Within ML-r2SCAN+rVV10, La6SbAs2Se3 in C2/m is found to have an estimated VBM–CBM gap of 0.00 eV.
RbGeI2Cl in Cm was studied in ML-r2SCAN+rVV10, where its me* equals 0.209 m0.
Al3Mo in contact with a-Al2O3, interfacial oxygen 4.5 nm⁻² was studied in ML-r2SCAN meta-GGA (remark: a learned potential made the glass; this method failed a lab check), where its effective work function equals 3.77 eV.
Within ML-r2SCAN meta-GGA, Li3AgO4 in I-43m is found to have a mean κ_lat at 300 K with no phonon–isotope scattering (r2SCAN phonon BTE) of 5.1 W/(m·K).